Estimated by a model fitted to DFT

When the R-3m SnSb2Te4(0001)/R-3 CaPdF6(01-12) interface is calculated with ML-estimated r2SCAN+rVV10, the ideal work of separation is 0.38 J/m^2.

We ran ML-estimated r2SCAN+rVV10 on the Fm-3m HfC(100)/I4/mcm Zr2Ni(101) interface and found that its ideal work of separation is 3.1 J/m^2.

We ran ML-estimated r2SCAN+rVV10 on the P4/mmm TiAlN2(001) [rock salt (100)]/I4/mcm TlInSe2(211) interface (remark: this method failed a lab check: work of separation) and found that its ideal work of separation is 1.04 J/m^2.

We ran ML-estimated r2SCAN+rVV10 on the I-42d ZnSnSb2(101)/I-42d CuAlS2(101) interface and found that its ideal work of separation is 0.59 J/m^2.

We ran ML-estimated r2SCAN+rVV10 on the Fd-3m MgCu2(110)/Pmmn TaNi3(001) interface and found that its ideal work of separation is 3.4 J/m^2.

We ran ML-estimated r2SCAN+rVV10 on Pt(001) on BeAl2O4(101) (olivine structure) (remark: this method failed a lab check: a work of adhesion's change between two substrates) and found that its ideal work of separation is 1.72 J/m^2.

We ran ML-estimated r2SCAN+rVV10 on the P2/c YTaO4(010)/Pnma ScAlO3(001) interface and found that its ideal work of separation is 1.56 J/m^2.

We ran ML-estimated r2SCAN+rVV10 on the P6/mmm ZrB2(11-20)/Fd-3m LiZn(111) interface and found that its ideal work of separation is 2.75 J/m^2.

When the Pm-3m BaSnO3(100)/R-3m Ba3V2O8(0001) interface is calculated with ML-estimated r2SCAN+rVV10, the ideal work of separation is 0.83 J/m^2.

When the P4/mmm TiAlN2(110) [rock salt (100)]/F-43m AlAs(110) interface is calculated with ML-estimated r2SCAN+rVV10 (remark: this method failed a lab check: work of separation), the ideal work of separation is 0.77 J/m^2.

We ran ML-estimated r2SCAN+rVV10 on Na(110) on W-terminated W2B(001) (CuAl2 structure) (remark: this method has passed no lab check, and failed one on pairs that react) and found that its ideal work of separation is 1.65 J/m^2.

When the Cmcm TiSi2(010)/R-3m BaGeF6(11-20) interface is calculated with ML-estimated r2SCAN+rVV10 (remark: this method failed a lab check: work of separation), the ideal work of separation is 0.93 J/m^2.

When P-62m Pd2Si(11-21) on Cmcm MgTi2O5(001) is calculated with ML-estimated r2SCAN+rVV10 (remark: this method failed a lab check: work of separation), the ideal work of separation is 1.49 J/m^2.

We ran ML-estimated r2SCAN+rVV10 on P-3m1 HfTe2(0001) on Cmcm LaRh(010) and found that its ideal work of separation is 1.02 J/m^2.

We ran ML-estimated r2SCAN+rVV10 on the P4/mmm TiAl(101)/P4/mcc NbTe4(100) interface and found that its ideal work of separation is 1.31 J/m^2.

We ran ML-estimated r2SCAN+rVV10 on the P6/mmm YGa2(0001)/F-43m BeTe(111)A interface (remark: this method failed a lab check: work of separation) and found that its ideal work of separation is 2.33 J/m^2.

We ran ML-estimated r2SCAN+rVV10 on Pbam Ru5Si3(110) on Pm-3m KMgF3(110) (remark: this method failed a lab check: work of separation) and found that its ideal work of separation is 0.76 J/m^2.

We ran ML-estimated r2SCAN+rVV10 on the Pm-3m SrZrO3(100)/F-43m ScAuSn(100) interface and found that its ideal work of separation is 1.31 J/m^2.

When I4/m Ti4O5(101) on Pm-3m HfRu(100) is calculated with ML-estimated r2SCAN+rVV10, the ideal work of separation is 4.45 J/m^2.

When the P4/mbm Ta3B2(110)/Pbam Ca2SnO4(010) interface is calculated with ML-estimated r2SCAN+rVV10 (remark: this method failed a lab check: work of separation), the ideal work of separation is 3.71 J/m^2.

We ran ML-estimated r2SCAN+rVV10 on the Fm-3m DyH2(110)/R-3m SrZrN2(10-14) interface (remark: this method failed a lab check: work of separation) and found that its ideal work of separation is 1.11 J/m^2.

When the P213 RhSi(111)/P-3m1 HfSe2(0001) interface is calculated with ML-estimated r2SCAN+rVV10 (remark: this method failed a lab check: work of separation), the ideal work of separation is 1.33 J/m^2.

When the Fm-3m ThP(100)/P4/nmm LaOCl(001) interface is calculated with ML-estimated r2SCAN+rVV10 (remark: this method failed a lab check: work of separation), the ideal work of separation is 0.98 J/m^2.

When Pnma NiGe(001) on P63/mmc Tc(0001) is calculated with ML-estimated r2SCAN+rVV10, the ideal work of separation is 3.34 J/m^2.

When the Pmmn RuB2(110)/R32 Ni3S2(10-11) interface is calculated with ML-estimated r2SCAN+rVV10, the ideal work of separation is 2.03 J/m^2.

When the P-6m2 NbN(10-10)/Pmn21 Ag3AsS4(010) interface is calculated with ML-estimated r2SCAN+rVV10 (remark: this method failed a lab check: work of separation), the ideal work of separation is 0.56 J/m^2.

We ran ML-estimated r2SCAN+rVV10 on the Pnma Sb2S3(100)/Pm-3m KMgF3(110) interface and found that its ideal work of separation is 0.39 J/m^2.

When P21 HfZrO4(102) [ferroelectric hafnia (210)] on Pnma NaMgF3(010) is calculated with ML-estimated r2SCAN+rVV10, the ideal work of separation is 1.35 J/m^2.

When the Pm-3m ErMg(110)/I4/mmm La2O2Te(103) interface is calculated with ML-estimated r2SCAN+rVV10 (remark: this method failed a lab check: work of separation), the ideal work of separation is 1.31 J/m^2.

We ran ML-estimated r2SCAN+rVV10 on the P4/mbm Nb3B2(110)/P63/mmc Zr2InN(0001) interface and found that its ideal work of separation is 4.9 J/m^2.

When Y(0001) on VN(001) (rock salt structure) is calculated with ML-estimated r2SCAN+rVV10 (remark: this method has passed no lab check, and failed one on pairs that react), the ideal work of separation is 2.4 J/m^2.

We ran ML-estimated r2SCAN+rVV10 on Al(111) on TiAl-terminated Ti3AlC(001) (antiperovskite structure) (remark: this method has passed no lab check, and failed one on pairs that react) and found that its ideal work of separation is 2.44 J/m^2.